Approximate values from a learned model for materials that may not exist (not first-principles results).

| Formula | Symmetry | Case | Functional | Remark | Transition level above valence band (0/-1) [eV] |
|---|---|---|---|---|---|
| Li7SbO6 | R3 | vacancy on the Li sublattice | ML-HSE | further charges may be stable | 0.9 |
| Y3PO3 | C2/m | Mg substituting for Y | ML-r2SCAN with HSE06 band edges | further charges may be stable | 0.0 |
| SrAl4O7 | C2/c | C on Al's site | ML-HSE | further charges may be stable | 4.4 |
| Ba3Al2O5Te | P2_13 | As substituting for Te | ML-r2SCAN with HSE06 band edges | further charges may be stable | 1.3 |